formula	symmetry	method	index of refraction n for 589 nm light
TlCs2AsCl6	P-1	ML-r2SCAN+rVV10 shifted to the HSE06 gap	2.26
Ti3IrO8	Immm	ML-r2SCAN shifted to the HSE06 gap	2.76
Zn6Ti2Sc4Rb6K12O25	C2/m	ML-r2SCAN shifted to the HSE06 gap	1.80
TiMn2Al3Ga6Se12	P1	ML-r2SCAN+rVV10 shifted to the HSE06 gap	2.91
MnRbNaSe2	I-4m2	ML-r2SCAN shifted to the HSE06 gap	2.20
RaHfN2	P1	ML-r2SCAN shifted to the HSE06 gap	2.59
PbGaPO6	P42nm	ML-r2SCAN+U shifted to the HSE06 gap	2.21
Ba4N2BrCl	R-3m	ML-r2SCAN+rVV10 shifted to the HSE06 gap	2.36